Machine-learning estimates, not calculations

According to ML-predicted r2SCAN, iodine migration by the interstitial mechanism in Al2O3 (C2/m) (θ-phase, charge -1) has a rate-limiting migration barrier of 0.59 eV.
According to surrogate HSE06, interstitial oxygen beside an extra, interstitial gallium atom in wurtzite GaN (P63mc) has a Fermi-level-dependent binding energy at the conduction band's bottom of 1.94 eV.
At the ML-estimated HSE06 level, a complex of substitutional molybdenum on the tin sublattice and a V_Sn vacancy in litharge-type SnO shows a binding energy when E_F lies at mid-gap of 1.23 eV.
At the surrogate HSE06 level, Ca on In's site next to P on O's site in bixbyite In2O3 (remark: shallow levels aren't counted) shows a charge transition level (+2/0) below the conduction band minimum of 0.33 eV.
At the estimated HSE06 level, a vacancy of O next to interstitial Li in rutile SnO2 (P42/mnm) shows a reaction energy gain for v_O(0) + Li_i(+1) → v_O–Li_i(+1) of 0.26 eV.
According to estimated HSE06, one P atom in place of a host O atom and substitutional Al on the Zn site side by side in wurtzite ZnO has a binding energy (positive if they attract) (Al_Zn(+1) + P_O(-1) → Al_Zn–P_O(0)) of 0.59 eV.
According to estimated HSE06, iron substituting for germanium next to silicon on the germanium site in quartz-type GeO2 (remark: shallow levels aren't counted) has a transition level above valence band (+1/0) of 1.15 eV.
At the ML-predicted HSE06 level, a complex of magnesium on the zirconium site and sulfur on the oxygen site in Hf0.5Zr0.5O2 in hafnia's polar orthorhombic form, with Hf and Zr in alternate (001) planes shows a neutral binding energy of 3.65 eV.
At the surrogate HSE06 level, interstitial Mn beside Mg replacing a Hf atom in polar orthorhombic HfO2 (Pca21) (remark: shallow levels aren't counted) shows a location of ε(-4/-5) above the valence band edge of 6.02 eV.
According to estimated HSE06, an As_Si substitution paired with interstitial potassium in α-quartz SiO2 has a binding energy (positive if they attract) (As_Si(+1) + K_i(+1) → As_Si–K_i(+2)) of -1.13 eV.
According to estimated HSE06, the complex formed by vanadium replacing Si and Pd replacing Si in 4H-SiC (remark: shallow levels aren't counted) has an E(−2/−1) - E_VBM of 2.44 eV.
According to ML-r2SCAN, Pd(N) diffusing via V(N) in WC-type TaN has an activation energy for migration of 4.2 eV.